Machine-learning estimates, not calculations

crystal, symmetry, system, method, result
ZnO, P63mc, "yttrium migration by the vacancy mechanism, wurtzite, on Zn's site, paired with a vacancy of Zn, charge -1", surrogate r2SCAN, diffusion barrier 1.42 eV
SiC, -, "C-site Sn with an adjacent C vacancy, q = -2, 3C", surrogate r2SCAN, migration barrier 4.91 eV
Cu2O, -, "+2 state of diffusing Hf interstitials, cuprite", ML-estimated HSE06, migration barrier 0.79 eV
GaP, F-43m, "Ni migration by the interstitial mechanism, zinc-blende, charge +1", estimated r2SCAN, kinetic barrier to long-range diffusion 0.4 eV
GaAs, F-43m, "Mn migration by the vacancy mechanism, zinc-blende, on Ga's site, paired with a vacancy of Ga, charge -3", surrogate HSE06, migration energy 2.03 eV
CaF2, -, "interstitially diffusing N [+3], fluorite-type", estimated r2SCAN, energy barrier for diffusion (excluding formation) 0.92 eV
AlN, P63mc, "Ru_int, q = 0, wurtzite", estimated r2SCAN, energy barrier for diffusion (excluding formation) 1.4 eV
La2O3, P-3m1, "vacancy-mediated Se_O (V_O partner) carrying total charge +2, hexagonal", surrogate r2SCAN, migration barrier 1.74 eV
CoSi2, -, "Br(Co) diffusing via V(Co), fluorite-type", ML-estimated r2SCAN, migration energy 2.92 eV
GaN, P63mc, "interstitial Zn diffusion, wurtzite, charge 0", estimated r2SCAN, migration barrier 0.64 eV
SnO2, P42/mnm, "K_i in charge state +1, rutile", ML-predicted r2SCAN, long-range migration barrier 0.43 eV
zinc-blende BAs, -, diffusing Sr interstitials in the +2 charge state, estimated HSE06, rate-limiting migration barrier 2.33 eV
Y3Al5O12, -, "Ta atom at an interstitial site with charge +5, garnet", ML-r2SCAN, migration barrier 1.72 eV
HfO2, -, "Bi interstitial with charge +3, monoclinic", ML-predicted r2SCAN, long-range migration barrier 2.26 eV
Rh, Fm-3m, "Re hopping via vacancies, fcc, on Rh's site, paired with a vacancy of Rh", estimated r2SCAN, kinetic barrier to long-range diffusion 1.99 eV
BN, P63/mmc, "mobile interstitial Cr carrying total charge +3, hexagonal", ML-predicted r2SCAN, rate-limiting migration barrier 0.9 eV
SnO, -, "+1 state of In_i, tetragonal", ML-r2SCAN, diffusion barrier 0.82 eV
rock-salt TaC, -, F(Ta) diffusing via V(Ta), estimated r2SCAN, energy barrier for diffusion (excluding formation) 4.65 eV
zinc-blende CdTe, -, Zr interstitial in charge state +4, surrogate r2SCAN, hopping barrier for long-range diffusion 1.41 eV
Co, -, "Co-site Li with an adjacent Co vacancy, hcp", estimated r2SCAN, migration energy 0.85 eV
bulk 2H-MoS2, -, "interstitial Ru, q = +1", ML-estimated r2SCAN, migration barrier 1.14 eV
MgO, -, "+3 state of interstitially diffusing N, rock-salt", surrogate HSE06, diffusion barrier 1.34 eV
AlAs, F-43m, "Sn in interstitial configuration, q = +2, zinc-blende", estimated HSE06, migration barrier 1.52 eV
GaSb, -, "Ti_Ga bound to a nearest-neighbour Ga vacancy, q = -2, zinc-blende", surrogate HSE06, migration barrier 1.83 eV